Surrogate-model predictions

- P63/mmc NiAs(10-10) on F-43m ZnSe(110): ML-predicted r²SCAN+rVV10 (remark: this method failed a lab check: work of separation) ideal work of separation (W$_{sep}$) 0.39 J m-2
- MgGeO$_{3}$(110)/hexagonal BN(0001) stack: ML-predicted r²SCAN+rVV10 ideal work of separation (W$_{sep}$) 0.31 J m-2
- ScPt(110)/TaC(100) stack: ML-predicted r²SCAN+rVV10 ideal work of separation (W$_{sep}$) 2.58 J m-2
- Pt$_{3}$Sn(111) coating on N-terminated Ta$_{2}$N(−12−11): ML-predicted r²SCAN+rVV10 (remark: this method has passed no lab check, and failed one on pairs that react) separation work 3.2 J m-2
- F-43m AlSb(110) on Fm-3m CaF2(110): ML-predicted r²SCAN+rVV10 ideal work of separation (W$_{sep}$) 0.52 J m-2
- tetragonal GeO$_{2}$(110)/InOF(101) stack: ML-predicted r²SCAN+rVV10 ideal work of separation (W$_{sep}$) 1.34 J m-2
- I4/m Ta4N5(100) on Fm-3m TiN(100): ML-predicted r²SCAN+rVV10 ideal work of separation (W$_{sep}$) 1.91 J m-2
- IrO$_{2}$(100)/Rh(111) stack: ML-predicted r²SCAN+rVV10 ideal work of separation (W$_{sep}$) 2.89 J m-2
- HfH$_{2}$(112)/CaF$_{2}$(111) stack: ML-predicted r²SCAN+rVV10 (remark: this method failed a lab check: work of separation) ideal work of separation (W$_{sep}$) 1.1 J m-2
- Cr$_{2}$AlC(0001)/Zr(10-11) stack: ML-predicted r²SCAN+rVV10 ideal work of separation (W$_{sep}$) 4.37 J m-2
- SrHg(110)/Cr$_{3}$C$_{2}$(100) stack: ML-predicted r²SCAN+rVV10 ideal work of separation (W$_{sep}$) 2.33 J m-2
- NaN$_{3}$(11-20)/InGaO$_{3}$(0001) stack: ML-predicted r²SCAN+rVV10 ideal work of separation (W$_{sep}$) 0.53 J m-2
- In(101) on Mo-ended Mo3Si(110) (A15 structure): ML-predicted r²SCAN+rVV10 (remark: this method has passed no lab check, and failed one on pairs that react) separation work 3 J m-2
- Ag(001) coating on Ca-terminated CaZrO$_{3}$(010): ML-predicted r²SCAN+rVV10 (remark: this method failed a lab check: a work of adhesion's change between two substrates) separation work 0.81 J m-2
- Sr(10-10)/Pd(100) stack: ML-predicted r²SCAN+rVV10 ideal work of separation (W$_{sep}$) 3 J m-2
- CoGa(111)/PtSn$_{2}$(111) stack: ML-predicted r²SCAN+rVV10 ideal work of separation (W$_{sep}$) 2.22 J m-2
- TaSi$_{2}$(0001)/LaRh(010) stack: ML-predicted r²SCAN+rVV10 ideal work of separation (W$_{sep}$) 2.67 J m-2
- RbAu(110)/tetragonal HfO$_{2}$(100) stack: ML-predicted r²SCAN+rVV10 ideal work of separation (W$_{sep}$) 0.7 J m-2
- B$_{6}$As(0001)/hexagonal GaN(0001)B stack: ML-predicted r²SCAN+rVV10 ideal work of separation (W$_{sep}$) 4.16 J m-2
- Ag(111) coating on Ti$_{2}$N(110): ML-predicted r²SCAN+rVV10 (remark: this method has passed no lab check, and failed one on pairs that react) separation work 2.44 J m-2
- Fm-3m HoS(100) on P4/mmm CoPt(001): ML-predicted r²SCAN+rVV10 ideal work of separation (W$_{sep}$) 2.89 J m-2
- R-3m PtCoO2(01-12) on Fm-3m Ir(110): ML-predicted r²SCAN+rVV10 ideal work of separation (W$_{sep}$) 3.15 J m-2
- Fm-3m Rb2TeCl6(111) on Immm Li2PdO2(001): ML-predicted r²SCAN+rVV10 ideal work of separation (W$_{sep}$) 0.38 J m-2
- WB(112)/VTc(110) stack: ML-predicted r²SCAN+rVV10 ideal work of separation (W$_{sep}$) 5.65 J m-2